Machine-learning estimates, not calculations

According to ML-predicted r2SCAN+rVV10, WC(10-10) deposited on PtTe$_2$(0001) has a work of separation W$_{sep}$ of 1 J m-2.
According to ML-predicted r2SCAN+rVV10, LaInO$_3$(100) with a Cu(001) overlayer (remark: this method failed a lab check: a work of adhesion's change between two substrates) has a work of separation W$_{sep}$ of 1.4 J m-2.